| crystal | theory | remark | Schottky barrier height for electrons [eV] |
|---|---|---|---|
| SiGe (100)/MoP interface | ML-r2SCAN with HSE06 band edges | this method failed a lab check | 0.68 |